Surrogate-model predictions

Task: estimate the surrogate HSE06 result for substitutional Fe on the Zn site with interstitial H as its nearest neighbour in zincite (ZnO) (remark: shallow levels aren't counted).
Answer: ε(+2/+1) measured down from the conduction band edge 1.5 eV

Task: estimate the ML-predicted HSE06 result for the N_O-N_i pair in monoclinic HfO2 (remark: shallow levels aren't counted).
Answer: distance of the +4/+2 level below the conduction band 4.67 eV

Task: estimate the surrogate HSE06 result for Fe on Al's site next to interstitial Cu in alpha-Al2O3 (remark: shallow levels aren't counted).
Answer: charge transition level (+3/+2) below the conduction band minimum 7.54 eV

Q: What does ML-estimated HSE06 give for the Hf_Ga-V_Ga complex in wurtzite GaN (remark: shallow levels aren't counted)?
A: The 0/-1 level below the conduction band minimum is 1.82 eV.